Learned estimates of DFT results:

We ran ML-DFT-r2SCAN on Cu3Si [I4/mmm] and found that its estimated VBM–CBM gap is 0.0 eV. When a-Zr0.29Hf0.28Mg0.27La0.16Ox is calculated with ML-r2SCAN+rVV10 (remark: a learned potential made the glass), the material density is 6.4 g/cm^3. When Sr-ended orthorhombic perovskite-structured SrHfO3 (010) covered by AgMg (110) is calculated with ML-r2SCAN+rVV10 (remark: this method failed a lab check), the work of separation is 0.8 J/m2. When PuCCl [C2/m] is calculated with ML-r2SCAN+rVV10, the bulk modulus B0 is 37 GPa. When Li2AgGe (100) [F-43m] is calculated with ML-DFT-r2SCAN, the surface energy γ is 0.9 J/m2. We ran ML-RPBE on HfNb2C2N (110) [Immm] and found that its RPBE ΔE_ads(*N) is 0.2 eV. We ran ML-r2SCAN+rVV10 with HSE06 band edges on monolayer BiOCl on PdBi2 (remark: this method failed a lab check) and found that its Schottky barrier height for electrons is -0.3 eV. We ran ML-r2SCAN+rVV10 on Ba4Zn2Se3S3 [Ama2] and found that its estimated VBM–CBM gap is 2.3 eV. We ran ML-r2SCAN+rVV10 and HSE06 on Ba5Ga2Se8 [Cmce] and found that its optical permittivity ε_opt is 5.4. We ran ML-DFT-r2SCAN on the (100) surface of KNaZnO2 [C2/c] (from the bulk band edges) and found that its IP is 3.3 eV. We ran ML-HSE06+SOC on Al0.0625Ga0.9375As0.375P0.625/Al0.4375Ga0.5625As on Ge(110) (remark: this method failed a lab check) and found that its CBO (Al0.4375Ga0.5625As relative to Al0.0625Ga0.9375As0.375P0.625) is 0.2 eV. We ran ML-r2SCAN+rVV10 on the AsTe2Se bilayer (remark: this method failed a lab check) and found that its work of separation is 0.34 J/m2. We ran ML-DFT-r2SCAN on Co3BPt4W12 [R3m] and found that its E_form is -0.1 eV per atom. When a-In0.35Sn0.29Zn0.26Al0.1Ox is calculated with ML-r2SCAN+rVV10 (remark: a learned potential made the glass), the material density is 6.2 g/cm^3. When the AlAs1−xPx (x = 0.1875)–In0.0625Al0.9375As0.875Sb0.125 heterointerface, (001) orientation, at the in-plane lattice constant of InP is calculated with ML-HSE06+SOC (remark: this method failed a lab check), the CBO (In0.0625Al0.9375As0.875Sb0.125 relative to AlAs0.8125P0.1875) is 0.2 eV. When K2MgThTe4 [P2/m] is calculated with ML-DFT-r2SCAN, the estimated VBM–CBM gap is 1.6 eV.